These calculated values have been blurred a little, so none is exact

| compound | symmetry | system | functional | remark | result |
|---|---|---|---|---|---|
| cubic diamond (C) | - | Ge_C-Sn_C pair | approximate HSE06 | Ge_C–Sn_C(0) may not be converged | binding energy with pair and constituents neutral -3.62 eV |
| rhombohedral LaAlO₃ | - | migration of the vanadium interstitial, doubly positive, unpaired electrons: 3 | approximate DFT-HSE06 | - | migration energy (E_m) parallel to [1 2 -1] 0.47 eV |
| monoclinic HfO2 | - | 1NN complex of In substituting for Hf with Y substituting for Hf | approximate HSE06 | - | binding energy (positive if they attract) (Fermi level at the conduction band's bottom) -0.63 eV |
| zinc-blende GaAs | - | N_As-Sn_Ga pair | approximate HSE06 | - | binding energy, neutral complex from neutral partners 0.2 eV |
| hexagonal GaN | - | As_N-Li_i complex | approximate HSE06 | - | transition level above valence band (+2/+1) -0.11 eV |
| monoclinic ZrO2 | P21/c | Nb_Zr-Si_Zr pair | approximate HSE06 | some electrons of Si_Zr(-2) may be the host's own | binding energy when E_F lies at the conduction band's bottom -0.37 eV |
| alpha-Al2O3 | R-3c | carbon replacing an aluminum atom paired with a Ge_Al substitution | approximate HSE06 | C_Al–Ge_Al(-2) has rearranged away from the named sites; the host may rearrange around C_Al–Ge_Al(-2); C_Al–Ge_Al(-3) has rearranged away from the named sites; the host may rearrange around C_Al–Ge_Al(-3) | transition level above valence band (-2/-3) 5.68 eV |
| Ge | - | 0 state of the interstitial Sn atom, diamond-cubic | approximate r2SCAN | The lowest form's or the saddle's largest moves, in the smaller cell and then in HSE06, add up to over 0.8 Å, so HSE06's value is less sure | rate-limiting migration barrier (in all three dimensions) 0.85 eV |